# Output of a DFT surrogate

We ran ML-r2SCAN meta-GGA on YHf2Au9 (R-3m) and found that its RMS Fermi velocity is 4.22 ×10⁵ m/s.

We ran ML-r²SCAN+rVV10 with HSE06 band edges on Pb vacancy in PbSe (Pnma) (in the growth that favours it most) (remark: further charges may be stable) and found that its energy of formation for net charge -1 with the electron chemical potential at the VBM is 1.54 eV.

We ran ML-r2SCAN meta-GGA on ZrPd6Ge (P4/mmm) and found that its reflectance at 550 nm is 60.1 %.

We ran ML-r²SCAN+rVV10 on Ba2Y3Zr3Ir2 (P3m1) and found that its C12 is 37 GPa.

When Ac4Pu3Ga8Ag2Pd10 (P-4m2) is calculated with ML-r2SCAN meta-GGA, the abs. cross section per particle volume (small sphere in water, 400–700 nm) is 22.8 μm²/μm³.

When Sc5Se6 (C2/m) is calculated with ML-r²SCAN+rVV10, the C13 is 46 GPa.

When Ta3Ge4 (I4/mmm) is calculated with ML-r2SCAN meta-GGA, the RMS Fermi velocity is 4.94 ×10⁵ m/s.

We ran ML-r²SCAN+U on Fr2CeCu3F12 (R-3m) and found that its magnetization is 0.039 T.

When CaCrP4S12 (C2/c) is calculated with ML-r²SCAN+U, the speed of longitudinal sound waves is 3.63 km/s.

We ran ML-r2SCAN meta-GGA on Sr4TbO(BO3)3 (Cm) and found that its ΣI_IR is 13394 km/mol.

We ran ML-r²SCAN+U on NiLa2CO6 (Pc) and found that its crystal density is 5.92 g/cm3.

We ran ML-r2SCAN meta-GGA on Li6MoN4 (P42/nmc) (at 300 kelvin) and found that its 50% thermal conductivity accumulation frequency is 99 cm⁻¹.

We ran ML-r²SCAN+rVV10 on Na6AlSb3 (Cccm) and found that its average volume per atom is 28.1 A^3/atom.

When an indium-on-germanium substitution (In(Ge)) in Sr2CaGe2O7 (P-421m) is calculated with ML-HSE06 hybrid DFT (remark: further charges may be stable), the trap depth E_c − E_t (0/1-) is 3.89 eV.

We ran ML-HSE06 hybrid DFT on MnCrBr3 (C2/c) and found that its predicted direct band gap is 2.96 eV.

We ran ML-r2SCAN meta-GGA on Dy3Er3In6GaSn4 (P63/mmc) and found that its ε_2 at 1 eV excluding the intraband (Drude) term is 40.5.

When Ca2Rh7GaP3 (I-4m2) is calculated with ML-r2SCAN meta-GGA, the product of bulk resistivity and mean free path (ρ_0λ) along the optimal axis is 13.7 ×10⁻¹⁶ Ω m².

When SrTiF5 (P21/c) (at 300 K) is calculated with ML-r²SCAN+U, the lattice part of the thermal conductivity along c is 1.53 W/(m·K).

We ran ML-r²SCAN+rVV10 on Fm-3m CrN(100) on a Fm-3m ThO2(111) substrate and found that its interfacial dipole is 0.72 eV.

When Ca2Hf2Th4Fe2O17 (P212121) is calculated with ML-r2SCAN meta-GGA, the largest phonon band gap is 18 cm⁻¹.

We ran ML-r2SCAN meta-GGA on CaTiOF4 (Pbcm) and found that its heat capacity per unit mass at constant volume and 298 K is 0.791 J g⁻¹ K⁻¹.

When Hf3Sc9Zn32Rh4 (P42nm) is calculated with ML-r2SCAN meta-GGA, the speed of longitudinal sound waves is 4.86 km/s.

When GaSb0.125As0.875/AlP0.5As0.5, pseudomorphic on GaAs(001) is calculated with ML-HSE06 + spin-orbit coupling, the predicted band gap E_g of AlAs0.5P0.5 is 1.91 eV.

When Sr24Nb3In8PtO4 (R-3m) is calculated with ML-r2SCAN meta-GGA, the average volume per atom is 31.9 A^3/atom.